compound & symmetry & theory & resistivity times mean free path along best axis [×10⁻¹⁶ Ω m²] \\
\hline
LaAl3Ti2 & P63/mmc & ML-r²SCAN & 22.6 \\
LaCu₂GeP & P4/nmm & ML-r²SCAN & 25.8 \\
Sr₃Zn₂₇GaPt₉ & C2/m & ML-r²SCAN & 12.9 \\
Ti₁₀Fe₆N & P3̄1m & ML-r²SCAN & 17.5 \\
Sc₃TiP₄ & Cmmm & ML-r²SCAN & 19.6 \\
La₅Ga₄Si & P4/mmm & ML-r²SCAN & 22.1 \\
RuNi₂Zn₅ & Cm & ML-r²SCAN & 11.6 \\
Pd₁₂CuBi₃ & P4/mmm & ML-r²SCAN & 30.0 \\
ScCuZn5 & P4/mmm & ML-r²SCAN & 10.4 \\
ordered BePbSb₀.₅P₁.₅ & C2 & ML-r²SCAN & 180 \\
Sc₉Zn₆Ga₉Ir₄Pd₉ & P3m1 & ML-r²SCAN & 15.9 \\
TiOsTe₄ & Pmn2₁ & ML-r2SCAN+rVV10 & 42.7 \\
SrNi4Mg2 & R-3m & ML-r²SCAN & 12.5 \\
Hf₂Fe₁₂Si₇ & P6̄ & ML-r²SCAN & 24.3 \\
V6FeZn2 & P-62m & ML-r²SCAN & 11.1 \\
Cu₂Ru₃Pd₆ & P1̄ & ML-r²SCAN & 11.2 \\